Sr₂GeO₄ (space group Fddd, no. 70), F atom occupying an O lattice site, in the growth that favours it most
functional: ML-r²SCAN with HSE06 band edges
remark: further charges may be stable
formation energy with Fermi level in mid gap: 0.67 eV

LaSb₂P₂ (10-10) surface (space group P-3m1, no. 164)
functional: an ML model of the study of adsorption in HSE06+D4 (starting from r²SCAN's structures)
adsorption energy of H by HSE06+D4: -0.29 eV

Pt(111) on TaN-ended TaN(0001) (ε-TaN structure)
functional: ML-r²SCAN+rVV10
remark: this method failed a lab check
work of separation: 2.56 J/m²

Rb₅ErMo₄O₁₆ (space group P2/c, no. 13)
functional: ML-r²SCANh
static dielectric constant: 8.0